Estimates for ideal, clean interfaces

estimated r²SCAN+rVV10 gives a film of MnF2(101) on CaCO3(0001) a work of separation of 0.85 J/m2. estimated r²SCAN+rVV10 predicts that Pm-3m Ti3AlN(100) on Pm-3m TmAu(111) has a work of separation of 2.67 J/m2. estimated r²SCAN+rVV10 gives a film of Pt2B(0001) on ZrIr3(111) a work of separation of 4.17 J/m2. estimated r²SCAN+rVV10 predicts that a film of hexagonal YSi2(10-11) on NdSe(100) has a work of separation of 1.18 J/m2. estimated r²SCAN+rVV10 predicts that a film of hexagonal Co(0001) on ZnSe2(110) (remark: this method failed a lab check: work of separation) has a work of separation of 2.11 J/m2. estimated r²SCAN+rVV10 predicts that a film of AuZn(100) on PrOBr(001) (remark: this method failed a lab check: work of separation) has a work of separation of 0.35 J/m2. estimated r²SCAN+rVV10 gives Os(0001) on TiSi2(111) (C54 structure) (remark: this method has passed no lab check, and failed one on pairs that react) a work of separation of 4.14 J/m2. estimated r²SCAN+rVV10 gives a film of ZrTe3(001) on NbFeSb(100) (remark: this method failed a lab check: work of separation) a work of separation of 1.59 J/m2. estimated r²SCAN+rVV10 gives a film of t-HfO2(101) on RbLaO2(0001) a work of separation of 0.32 J/m2. estimated r²SCAN+rVV10 predicts that a film of BaZnF4(110) on RbSmO2(10-14) has a work of separation of 0.93 J/m2. estimated r²SCAN+rVV10 predicts that a film of ZnGa2Te4(100) on YCuO2(11-22) has a work of separation of 0.94 J/m2. estimated r²SCAN+rVV10 gives the Pt(001)–AlF3(10−10) interface (remark: this method failed a lab check: a work of adhesion's change between two substrates) a work of separation of 0.23 J/m2.